This document contains no calculations or measurements, only machine-learned estimates of what each named method would give. Some random noise has been added.

Modelling the In-on-Si substitution placed at the ScCo-on-Si(110) interface (remark: an idealized interface) with estimated r2SCAN, one finds that the solute segregation energy (energy with the dopant at its preferred interface site less that with it in the semiconductor) is -1.1 eV.
As for interstitial N where Yb3Ge5 meets Si(111) (remark: an idealized interface), the dopant segregation energy (best interface site relative to the semiconductor interior, negative if the interface is preferred) with estimated r2SCAN comes out at about -2.3 eV.
Q: What is the estimated HSE06 neutral binding energy (referenced to the two isolated neutral defects, positive if pairing is favoured) for Cl at an interstitial site adjacent to O on the P sublattice in zinc-blende GaP? A: 3.3 eV.
The estimated r2SCAN+rVV10 value of the relaxed interfacial work of separation for the W(110)/C-ended ζ-Fe2N-type W2C(110) stack with 11.3 P atoms per square nanometre between the layers (remark: this method has passed no lab check, and failed one on pairs that react) is 1.7 J/m².
The value we adopt for the estimated HSE06 neutral-pair binding energy (positive when the pair is more stable than its separate neutral parts) of one As atom in place of a host Ga atom adjacent to interstitial F in Ga2O3 is 4.0 eV.
System: SiGe with an extra Al atom between lattice sites sitting right next to Ru occupying one Si site; functional: estimated HSE06; neutral-pair binding energy: 2.2 eV.
The estimated HSE06 functional places the neutral-state binding energy for the Mo interstitial immediately neighbouring a single Nb interstitial in bulk 2H-WSe2 at about 1.90 eV.
Estimated bulk-to-interface segregation energy for a substitutional Be atom at the plane of contact between La and SiGe(001) (remark: an idealized interface) (estimated r2SCAN): about -1.2 eV.
The value we adopt for the estimated r2SCAN interface segregation energy (referenced to the dopant inside the semiconductor, negative if the best interface site attracts it) of the Cl interstitial at the interface that Ge(111) forms with Hf5Si3 (Mn5Si3 type) (remark: an idealized interface) is -3.6 eV.
Method: estimated r2SCAN; property: interfacial dopant segregation energy; structure: the Ti_i defect at the interface between TaNi2Ga and Si(110) (remark: an idealized interface); value: -1.9 eV.
